Surrogate-model predictions

crystal, space group, system, theory, migration barrier [eV]
BAs, -, "interstitial Mo in charge state +1, zinc-blende", ML-r2SCAN, 2.54
GaN, P63mc, "Ru_i carrying total charge +1, wurtzite", estimated HSE06, 1.33
rock-salt MgO, -, Cl_O–V_O complex carrying total charge +3, ML-r2SCAN, 2.44
LiTaO3, R3c, "Zr migration by the interstitial mechanism, rhombohedral, charge +4", ML-estimated r2SCAN, 3.32